Predictions of a model fitted to DFT for possibly hypothetical materials (not simulated directly)

With ML-r2SCAN+rVV10, we obtain for tetragonal Sr8As5Br in I-4 a m_h of 0.81 m_0.

With ML-DFT-r2SCAN, we obtain for monoclinic GeSeS in Pc a m_h of 1.56 m_0.

Calculations on tetragonal CdO2Cl2 in I4/mmm with ML-r2SCAN+rVV10 yield a m_h of 4.3 m_0.

With ML-r2SCAN+U, we obtain for K2CoSnO4 in I-4 a m_h of 5.8 m_0.

With ML-r2SCAN+rVV10, we obtain for orthorhombic C7H14INaO6 in C2221 a m_h of 7.9 m_0.

With ML-DFT-r2SCAN, we obtain for tetragonal BeCdS2 in P-4m2 a m_h of 0.77 m_0.

Calculations on NaAl2(OH)6Cl in P63/mcm with ML-r2SCAN+rVV10 yield a m_h of 5.1 m_0.

With ML-DFT-r2SCAN, we obtain for trigonal Hf2MgLi2N4 in P3m1 a m_h of 0.89 m_0.

With ML-r2SCAN+U, we obtain for orthorhombic InMnF5 in Immm a m_h of 4.9 m_0.

With ML-DFT-r2SCAN, we obtain for monoclinic CoGe2Sb6P2Ir3 in Cm a m_h of 0.35 m_0.

With ML-r2SCAN+rVV10, we obtain for orthorhombic Ge9H6O in P212121 a m_h of 0.85 m_0.

With ML-r2SCAN+rVV10, we obtain for orthorhombic Cs4Se2BiSb in Amm2 a m_h of 1.92 m_0.

With ML-r2SCAN+rVV10, we obtain for S6H8Se2 in P21/c a m_h of 2.40 m_0.

With ML-DFT-r2SCAN, we obtain for cubic Al5Gd3O12 in Ia-3d a m_h of 5.0 m_0.

Calculations on monoclinic LaCuBi2O8 in P21/c with ML-DFT-r2SCAN yield a m_h of 6.2 m_0.

With ML-r2SCAN+rVV10, we obtain for monoclinic BiN3S4Cl4 in C2/m a m_h of 4.7 m_0.

With ML-DFT-r2SCAN, we obtain for CsRbPaTaO6 in Ccc2 a m_h of 2.65 m_0.

Calculations on orthorhombic AgLaSrTeS2 in Cmcm with ML-r2SCAN+rVV10 yield a m_h of 0.78 m_0.

Calculations on monoclinic Tl3PC3Se3N2 in P21 with ML-DFT-r2SCAN yield a m_h of 1.30 m_0.

With ML-r2SCAN+rVV10, we obtain for Sr3Ca3As4P2 in P-62m a m_h of 0.59 m_0.

Calculations on monoclinic Zn2MgSr2O5 in C2/m with ML-DFT-r2SCAN yield a m_h of 1.93 m_0.

With ML-r2SCAN+U, we obtain for Sr5In4MoO15 in C2/m a m_h of 2.84 m_0.

With ML-r2SCAN+rVV10, we obtain for orthorhombic ZnHgBaS3 in Cmcm a m_h of 1.01 m_0.

With ML-r2SCAN+U+rVV10, we obtain for monoclinic CoTl2F4 in P21/m a m_h of 10.6 m_0.